formula  symmetry  system  method  remark  result
PdSn on 4H-SiC(0001)  -  -  ML-r2SCAN with HSE06 band edges  this method failed a lab check  electron injection barrier 1.51 eV
K₂PdCl₄(001) (P4/mmm) on OsAl₂(001) (I4/mmm)  -  -  ML-r2SCAN+rVV10 with HSE06 band edges  -  VBO (K₂PdCl₄ − OsAl₂) -2.31 eV
Lu4MnS7  C2/m  (100) surface  ML-r2SCAN  -  ionization potential (IP) 5.49 eV
amorphous Zn61Ga26Sn13 oxide  -  -  ML-r2SCAN+rVV10  a learned potential made the glass  ΔE_f -1.72 eV atom⁻¹
Sc4In3PN3  P63/mmc  In and Sc on each other's sites, charge: 0  ML-r2SCAN  -  formation energy of a close antisite pair 3.02 eV
β-Al₀.₇₅In₀.₅Ga₀.₇₅O₃/β-(Al₀.₁₂₅Ga₀.₈₇₅)₂O₃ interface on a (010) β-Al₀.₇₅In₀.₅Ga₀.₇₅O₃ substrate  -  -  an ML model of a dielectric-dependent hybrid+SOC  this method failed a lab check  VBO (β-Al₀.₇₅In₀.₅Ga₀.₇₅O₃ − β-Al₀.₂₅Ga₁.₇₅O₃) -0.05 eV
HfZr₉N₇  P2₁/m  neutral vacancy on the nitrogen sublattice (VN), N-rich  ML-r2SCAN  -  formation energy E_f 3.61 eV
AgIn₃As₂Te₂  P4̄m2  at 300 K  ML-r2SCAN+rVV10  -  isotopically pure lattice thermal conductivity 2.16 W/m-K
Cd(OH)2·H2O  Cc  -  ML-r2SCAN  -  high-frequency dielectric constant 2.82
KTa₀.₇₅Nb₀.₂₅O₃/Ba₀.₅Pb₀.₅Sn₀.₂₅Ti₀.₇₅O₃ interface on a (001) BaTiO₃ substrate  -  -  an ML model of a dielectric-dependent hybrid+SOC  this method failed a lab check  VBO (KTa₀.₇₅Nb₀.₂₅O₃ − Ba₀.₅Pb₀.₅Sn₀.₂₅Ti₀.₇₅O₃) -0.64 eV
Ag2CaPdF6  P21/c  -  ML-r2SCAN+U  -  shear modulus of elasticity 14.4 GPa
RbHgCdGaPo₄  I4̄  -  ML-HSE06+D3  -  formation enthalpy -0.36 eV atom⁻¹
Rb₂Zr₄SeS₃O₂  P3̄m1  -  ML-r2SCAN+rVV10  -  formation enthalpy -2.11 eV atom⁻¹
Ca₄Sc₁₆Zn₅Ir₁₅ (210)  Pmma  -  ML-RPBE  -  DFT (RPBE) adsorption energy for H* -0.80 eV
non-crystalline Ge₂₄S₄₇Si₂₉  -  -  ML-r2SCAN+D3  a learned potential made the glass  predicted band gap (tail states excluded) 1.86 eV
Ba₂AgCu₃O₆  C222  -  ML-r2SCAN+U  -  shear modulus of elasticity 30.4 GPa
Mo(110) on an orthorhombic perovskite-type LaInO₃(100) substrate  -  -  ML-r2SCAN+rVV10 with HSE06 band edges  -  electron injection barrier 0.76 eV
NaMgAs  F4̄3m  -  ML-r2SCAN  without LO-TO splitting  highest Γ-point phonon frequency 244 1/cm
Zn₄TeSe₃  P3m1  -  ML-r2SCAN+rVV10 and HSE06  -  high-frequency dielectric constant 6.39
Al₅V₅Ga₂Pt₈  P1̄  -  ML-r2SCAN+rVV10  -  bulk modulus K 182 GPa
Cu₂SiP₂  I4̄2d  silicon–copper anti-site defect pair, charge: 0  ML-r2SCAN  -  formation energy of a close antisite pair 1.96 eV
Sr₄Sm₆O₁₂S  I4̄3m  -  ML-r2SCAN  -  direction-averaged phonon thermal conductivity of the isotopically pure crystal at 300 K from the Boltzmann transport equation with r2SCAN 3.16 W/m-K
film of FePt on InGaP₂(110)  -  -  ML-r2SCAN with HSE06 band edges  this method failed a lab check  electron injection barrier 0.84 eV
non-crystalline As₂₉Ge₁₃S₃₄Te₂₄  -  -  an ML model of a learned potential  -  specific mass 4.00 g cm⁻³
Ni8Ga2Al  Immm  (013) surface  ML-r2SCAN  -  WF 4.67 eV
Na₂SrC₃  I4/mmm  -  ML-r2SCAN  -  shear modulus of elasticity 23.6 GPa
V₂Sn₃O₁₀  P222₁  -  ML-r2SCAN  -  formation enthalpy -2.14 eV atom⁻¹
GdGaO₃(110) (Pnma) contacted by HfSi(110) (Pnma)  -  -  ML-r2SCAN+rVV10 with HSE06 band edges  this method failed a lab check; 4f levels left out  electron injection barrier 1.96 eV
Zn(BrO₃)₂  P2₁  -  ML-r2SCAN+rVV10  without LO-TO splitting  highest Γ-point phonon frequency 868 1/cm
Y₂Ag  C2/m  -  ML-r2SCAN  -  Drude plasma energy ħΩ_p 2.43 eV
KBrO₃(112̄0) (R3m) on TlCl(110) (Pm3̄m)  -  -  ML-r2SCAN+rVV10 with HSE06 band edges  -  VBO (KBrO₃ − TlCl) -1.52 eV
monolayer PbI2 on Tl(0001)  -  -  ML-r2SCAN+rVV10  -  work of adhesion W_adh for rigid separation 0.27 J m⁻²